# Properties predicted by machine learning for known or invented materials (not first-principles results)

crystal, symmetry, system, functional, result
(112)-oriented tetragonal ordered AlAs₀.₅P₀.₅ surface, P4̄m2, -, an ML model of the study of adsorption in HSE06+D4 (starting from r2SCAN's structures), H adsorption energy (HSE06+D4) 0.54 eV
(201̄)-oriented monoclinic Mn₇Ga₄₅ surface, C2/m, -, ML-RPBE, DFT (RPBE) adsorption energy for H* -0.19 eV
Au5Se4, P21/c, (010) surface, ML-DFT (r2SCAN), OH adsorption energy (r2SCAN) 0.85 eV
(0001)-oriented hexagonal TbGa surface, P6̄m2, -, an ML model of the study of adsorption in HSE06 (starting from r2SCAN's structures), ΔE_H* (HSE06) -0.99 eV
CaTbNi2SnGe2, Pnma, (121) surface, ML-RPBE, DFT (RPBE) adsorption energy for H* -0.41 eV
CaO, Fm-3m, (100) surface, an ML model of the study of adsorption in HSE06 (starting from r2SCAN+rVV10's structures), ΔE_S* (HSE06) 0.91 eV
(100)-oriented cubic PtSbMo surface, P2₁3, -, ML-RPBE, DFT (RPBE) adsorption energy for N* 0.22 eV
(100)-oriented monoclinic Be₃Mn₂Ti₅N₁₀ surface, P2₁/m, -, ML-DFT (r2SCAN), r²SCAN adsorption energy of H -0.34 eV
Ir5Be4Si, P4/mmm, (110) surface, ML-RPBE, DFT (RPBE) adsorption energy for H* -0.61 eV
(110)-oriented cubic TaAl surface, Pm3̄m, -, ML-DFT (r2SCAN), r²SCAN adsorption energy of H -0.67 eV
(102)-oriented stannite Cu₂MnGeTe₄ surface, -, -, ML-RPBE, RPBE adsorption energy of CO -0.42 eV
(313̄)-oriented monoclinic Sr₄Ga₃Cu₁₀Ge surface, C2/m, -, ML-DFT (r2SCAN), r²SCAN adsorption energy of H -0.63 eV
(110)-oriented cubic BaHg₃S₄ surface, P4̄3m, -, ML-DFT (r2SCAN), CO adsorption energy (r2SCAN) -0.35 eV
CaNi2Al4, Pnma, (011) surface, an ML model of the study of adsorption in HSE06 (starting from r2SCAN's structures), ΔE_S* (HSE06) -2.39 eV
(001)-oriented tetragonal Nb₃Zn₂ surface, I4/mmm, -, ML-RPBE, DFT (RPBE) adsorption energy for O* -0.60 eV
(122̄)-oriented triclinic In₃Si₉Co surface, P1, -, ML-DFT (r2SCAN), HCOO adsorption energy (r2SCAN) -2.30 eV
(110)-oriented orthorhombic Rb₂SiP₂ surface, Ibam, -, an ML model of the study of adsorption in HSE06+D4 (starting from r2SCAN+rVV10's structures), H adsorption energy (HSE06+D4) 0.70 eV
(001)-oriented monoclinic Ac₄SrTe₇ surface, Cm, -, ML-RPBE, DFT (RPBE) adsorption energy for Cl* -0.95 eV
(110)-oriented cubic MgRuAl₂ surface, Fm3̄m, -, an ML model of the study of adsorption in HSE06+D4 (starting from r2SCAN+D4's structures), E_ads of CO (HSE06+D4) -1.76 eV
Ba2GaO3F, P4/nmm, (001) surface, an ML model of the study of adsorption in HSE06+D4 (starting from r2SCAN's structures), E_ads of CO (HSE06+D4) -0.32 eV
(001)-oriented tetragonal MnFe₄GeB₂ surface, I4/mcm, -, an ML model of the study of adsorption in HSE06 (starting from r2SCAN's structures), ΔE_H* (HSE06) -0.49 eV
(301)-oriented tetragonal LiPr₂Hf₂ surface, P4/mbm, -, ML-DFT (r2SCAN), r²SCAN adsorption energy of H -1.02 eV
InBe3, P-6m2, (10-10) surface, ML-RPBE, DFT (RPBE) adsorption energy for O* -1.43 eV
(0001)-oriented hexagonal ScNB₄ surface, P6/mmm, -, "ML-BEEF-vdW, on RPBE's structures", BEEF-vdW oxygen adsorption energy E_ads -2.03 eV